# Surrogate-model predictions for real and hypothetical materials (not calculations)

cubic IrMg2Zn [Fm-3m] by ML-r2SCAN, from the Fermi surface → mean plasma frequency 6.80 eV
monoclinic CoIr2Sr8 [C2/m] by ML-r2SCAN → plasma frequency 1.75 eV
ZrPdGa [P-62m] by ML-r2SCAN, from the Fermi surface → mean plasma frequency 2.72 eV
orthorhombic Co6KTi5 [Immm] by ML-r2SCAN → plasma frequency 2.58 eV